Surrogate-model predictions

Pd₂Si(101̄0)/SbI₃(101̄1) stack by ML-predicted r2SCAN+rVV10 (remark: this method failed a lab check: work of separation) → work of separation W_sep 1.12 J m⁻²
Pm-3m SmRh(100) on Fm-3m RbI(100) by ML-predicted r2SCAN+rVV10 (remark: this method failed a lab check: work of separation) → work of separation W_sep 0.57 J m⁻²
Hf₂Si(211)/TlBiTe₂(101̄4) stack by ML-predicted r2SCAN+rVV10 (remark: this method failed a lab check: work of separation) → work of separation W_sep 1.83 J m⁻²
InGaAs₂(112) [zincblende (110)]/Cu₂ZnSiTe₄(110) stack by ML-predicted r2SCAN+rVV10 → work of separation W_sep 0.74 J m⁻²
Pm-3m Sr3SnO(100) on Pnma Co2Si(100) by ML-predicted r2SCAN+rVV10 → work of separation W_sep 2.56 J m⁻²
Co₂Al₉(001)/Cu₂GeS₃(010) stack by ML-predicted r2SCAN+rVV10 (remark: this method failed a lab check: work of separation) → work of separation W_sep 1.52 J m⁻²
Ca(001) deposited on Mo₂B(101) by ML-predicted r2SCAN+rVV10 (remark: this method has passed no lab check, and failed one on pairs that react) → work of separation W_sep 2.19 J m⁻²
Pnma TiB(001) on Pa-3 ZnSe2(110) by ML-predicted r2SCAN+rVV10 (remark: this method failed a lab check: work of separation) → work of separation W_sep 3.35 J m⁻²